crystal; space group; case; method; surface energy [J/m²]
K16Na8Zn8Se16BrCl7; Amm2; (122) surface plane; ML-r2SCAN+rVV10; 0.4
VMnFe4; P2/c; (121) surface plane; ML-r2SCAN meta-GGA; 2.5
Y3Pt7Ga4; C2/m; (20-1) surface plane; ML-r2SCAN meta-GGA; 1.4
Rb2Th3O6; C2/m; (001) surface plane; ML-r2SCAN+rVV10; 0.3